Machine-learning estimates, not calculations

α-quartz SiO2, +1 state of H(i) by estimated HSE06 → migration barrier 0.6 eV
ZnTe [F-43m], Ta migration by the interstitial mechanism, zinc-blende, charge +1 by ML-HSE06 → migration barrier 1.36 eV
GeO2, interstitial Pt atom in the +4 charge state, rutile by surrogate HSE06 → migration energy 2.25 eV
YF3 [Pnma], bromine migration by the interstitial mechanism, orthorhombic, charge -1 by surrogate r2SCAN → long-range migration barrier 0.82 eV
CaF2 [Fm-3m], interstitial Br [-1], fluorite-type by ML-estimated HSE06 → kinetic barrier to long-range diffusion 0.86 eV
bulk 2H-MoS2, W on interstitial sites with charge +2 by surrogate r2SCAN → kinetic barrier to long-range diffusion 1.47 eV
InP, Mo in interstitial configuration [+1], zinc-blende by ML-r2SCAN → migration enthalpy 1.01 eV
θ-Al2O3, +5 state of the interstitial Bi atom by surrogate r2SCAN → migration barrier 2.45 eV
GaP, Pd on interstitial sites in charge state +1, zinc-blende by surrogate r2SCAN → migration barrier 0.38 eV
polar orthorhombic HfO2, interstitial vanadium diffusion, charge state +3 by ML-predicted r²SCAN → migration barrier 2.56 eV
TiO2 [P42/mnm], interstitially diffusing Fe in charge state +2, rutile by estimated HSE06 → diffusion barrier 1.09 eV
Y2O3 [Ia-3], interstitially diffusing Mn, q = 0, bixbyite by surrogate r2SCAN → energy barrier for diffusion (excluding formation) 0.79 eV
Cu2O [Pn-3m], Ta migration by the interstitial mechanism, cuprite, charge +2 by ML-r2SCAN → energy barrier for diffusion (excluding formation) 0.8 eV
BN [P63/mmc], Re migration by the interstitial mechanism, hexagonal, charge +2 by ML-estimated r2SCAN → activation energy for migration 0.74 eV
4H-SiC, Nb on Si moving with a neighbouring V_Si with charge 0 by ML-predicted r2SCAN → diffusion barrier 5.1 eV
In2O3 [Ia-3], chromium migration by the interstitial mechanism, bixbyite, charge +2 by estimated r2SCAN → migration barrier 1.16 eV